## Al3ZnCu2 in P4/mmm
ML-r2SCAN results
hydrostatic bulk modulus: 110 GPa